Estimates for ideal, clean interfaces

Q: What does ML-r2SCAN+rVV10 give for Pt(100) (Fm-3m) with a NbB(111) (Cmcm) overlayer?
A: The ideal work of separation is 5.6 J/m2.

Task: estimate the ML-r2SCAN+rVV10 result for ZnS(110) (F-43m) with a Ba2ZrS4(110) (I4/mmm) overlayer.
Answer: ideal work of separation 0.5 J/m2

Q: What does ML-r2SCAN+rVV10 give for Pnma TiSi(110) on P63/mmc Tc(10-11)?
A: The ideal work of separation is 4.4 J/m2.

Task: estimate the ML-r2SCAN+rVV10 result for SnO(001) (P4/nmm) with a HfTe3(001) (P2_1/m) overlayer (remark: this method failed a lab check: work of separation).
Answer: ideal work of separation 0.3 J/m2